Surrogate-model predictions

GaAs, Ge interstitial, q = +1, zinc-blende; ML-predicted r2SCAN; migration enthalpy: 0.78 eV
β-Ga2O3 [C2/m], As-on-O substitution paired with the Ca-on-Ga substitution at nearest-neighbour distance; estimated HSE06; binding energy evaluated at the host's own trapped hole's level: 1.82 eV
B1 MgO, substitutional Ti on the Mg sublattice paired with a K atom at an interstitial site; ML-HSE06; binding energy (positive if they attract) (Ti_Mg(0) + K_i(+1) → Ti_Mg–K_i(+1)): 0.26 eV
zinc-blende GaSb, K on Ga's site next to O on Sb's site; ML-HSE06; binding energy for all-neutral constituents: 2.06 eV
wurtzite AlN, Li on the Al site next to Mo at an Al site; ML-predicted HSE06 (remark: shallow levels aren't counted); E_C − ε(+2/+1): 5.29 eV
zinc-blende CdTe, As_Te-S_Te pair; ML-HSE06; fixed-charge binding energy (q = -1): 0.07 eV
α-Al2O3 [R-3c], Cd occupying one Al site paired with the Zr_Al substitutional defect at nearest-neighbour distance; estimated HSE06; complex binding energy for total charge -2: -0.12 eV
Hf0.5Zr0.5O2 in hafnia's polar orthorhombic form, with Hf and Zr in alternate (001) planes, nearest-neighbor pair of a manganese atom at an interstitial site and substitutional scandium on the hafnium sublattice; surrogate HSE06 (remark: shallow levels aren't counted); thermodynamic charge transition level (+5/+4) from the valence band: 0.4 eV